Approximate values: calculated results with some random noise added.

Approximate r²SCAN+rVV10 with HSE06 band edges puts the valence band lineup (BaMoO4 measured from TlBiS2) for I41/a BaMoO4(112) on R-3m TlBiS2(0001) at about -3.8 eV.
The valence band lineup (AgGaS2 measured from KHoS2) obtained with approximate r²SCAN+rVV10 with HSE06 band edges for AgGaS2(110)/KHoS2(10-11) (remark: 4f levels left out) is 0.37 eV.
As for F-43m AlP(100) on I-4 ZnAl2Te4(100), the valence band lineup (AlP measured from ZnAl2Te4) with approximate r²SCAN+rVV10 with HSE06 band edges comes out at -1.06 eV.
For tetragonal ZrO2(001)/LaOF(001), the valence band lineup (ZrO2 measured from LaOF) expected from approximate r²SCAN+rVV10 with HSE06 band edges is -0.88 eV.
Approximate r²SCAN+rVV10 with HSE06 band edges | F-43m AlP(110) on R-3m Bi2Te3(0001) | valence band lineup (AlP measured from Bi2Te3) | about -0.5 eV
Checked the approximate r²SCAN+rVV10 with HSE06 band edges valence band lineup (BaTiO3 measured from HfS3) for tetragonal BaTiO3(110)/HfS3(001) and got -0.39 eV.
If you need the valence band lineup (ScAlN2 measured from InN) for ScAlN2(100) [wurtzite (11-20)]/InN(10-10), approximate r²SCAN+rVV10 with HSE06 band edges gives -0.03 eV.
